Au(111) [Fm-3m] contact to KF(100) [Fm-3m]; ML-r2SCAN+rVV10 with HSE06 band edges (remark: this method failed a lab check); electron injection barrier 4.83 eV
monoclinic RhAuSn2 (20-1) surface (C2/m); ML-DFT (r2SCAN); work function φ 4.43 eV
tetragonal ZnF2 (110) surface (P42/mnm), from the bulk band edges; ML-hybrid DFT (HSE06); ionization potential 10.36 eV
tetragonal Ti3Si2 (P4/mbm); ML-DFT (r2SCAN); shear modulus G 112 GPa
La6MgNi2Pd3O18 (C2/m); ML-r2SCAN+rVV10; shear modulus G 67 GPa
Mg2SnRuO6 (P1); ML-r2SCAN+U (remark: without LO-TO splitting); highest-frequency Γ mode without LO–TO splitting 705 cm^-1
rhombohedral Cs2SrSb4O12 (R-3); ML-r2SCAN+rVV10; bulk modulus B_0 65 GPa
a-ZrO2 with a Ta3Lu metal gate, with 7 O/nm² at the interface; ML-DFT (r2SCAN) (remark: a learned potential made the glass; this method failed a lab check); effective metal work function 3.58 eV
triclinic Ba2Nb8Ni7Sb8S2 (P1); ML-DFT (PBEsol); shear modulus G 51 GPa
Ba4La3Mg5Ag (Cm); ML-DFT (r2SCAN); shear modulus G 10.9 GPa
amorphous Ga48Zn37Ge15 oxide; ML-r2SCAN+rVV10 (remark: a learned potential made the glass); tensile modulus 95 GPa
rhombohedral KYPo2 (R-3m); ML-DFT (r2SCAN); static dielectric constant κ 13.0